Note: every value here is a machine-learned estimate of the named method's result; none was calculated or measured. Some random noise has been added.

Within estimated hybrid DFT (HSE06), the interstitial detachment energy (cost of moving the added interstitial far from the cluster, all species neutral) for a complex of one vacancy and two Mg on adjoining lattice sites in Si with the Fe interstitial attached comes to 2.1 eV.
For N occupying one Si site placed at the Sc3Si5 (AlB2 type with ordered vacancies)-on-Si(100) interface (remark: an idealized interface), the best-site segregation energy (interface minus semiconductor interior) at the estimated DFT (r2SCAN) level of theory is -3.06 eV.
In estimated hybrid DFT (HSE06), the binding energy (positive if they attract) (between neutral defects) associated with Se on Ge's site next to interstitial Pt in diamond-cubic Ge (Fd-3m) is 1.4 eV.
System: substitutional N at the boundary between SiGe3(001) and a film of a-Dy0.6Hf0.4O1.7 (remark: an idealized interface; a learned potential made the glass); functional: estimated DFT (r2SCAN); interface segregation energy (lowest-energy interface site minus semiconductor bulk site): -3.0 eV.
For Li on Ca's site next to interstitial Al in CaF2 (Fm-3m), the binding energy (positive means attraction) for neutral defects expected from estimated hybrid DFT (HSE06) is 8.5 eV.
Our estimated hybrid DFT (HSE06) estimate of the interstitial detachment energy (cost of moving the added interstitial far from the cluster, all species neutral) for an extra Nb atom between lattice sites trapped by a complex of one vacancy and one Te on adjoining lattice sites in diamond-cubic germanium (No. 227) is 2.2 eV.
For reference, the estimated hybrid DFT (HSE06) binding energy Eb for neutral defects (energy cost of separating the pair) for titanium substituting for zinc paired with hydrogen substituting for selenium (Ti_Zn–H_Se) in zinc-blende ZnSe is 1.37 eV.
Note that the estimated hybrid DFT (HSE06) pairing energy (neutral defects, isolated defects minus complex) for Ru on Si's site next to interstitial Li in 3C-SiC (F-43m) is 2.0 eV.
Within the estimated DFT (r2SCAN) approximation, the segregation energy (energy change on moving the dopant from inside the semiconductor to its most stable interface site) for the Pt2Ge (Fe2P type)/Si(100) heterointerface hosting an interstitial Ta atom (remark: an idealized interface) takes the value -2.8 eV.
Q: What is the estimated hybrid DFT (HSE06) binding energy (positive if they attract) (between neutral defects) for the complex formed by a Si-on-Y substitution and a P-on-Y substitution (Si$_\text{Y}$–P$_\text{Y}$) in C-type Y$_{2}$O$_{3}$? A: 0.9 eV.
Within the estimated r2SCAN+rVV10 approximation, the relaxed work of adhesion for Cu(111) on rutile-type SnO2(101) with 2.5e14 P atoms per square centimetre between them (remark: this method failed a lab check: a work of adhesion's change between two substrates) takes the value about 1.2 J m⁻².
